Surrogate-model predictions

1. Pnma PtGe(001) on Pm-3m HoHg(110): ML-r²SCAN+rVV10 work of separation 2.5 J/m²
2. Ir2Si(010) (Pnma) on top of BiVO4(010) (C2/c): ML-r²SCAN+rVV10 (remark: this method failed a lab check: work of separation) work of separation 1.2 J/m²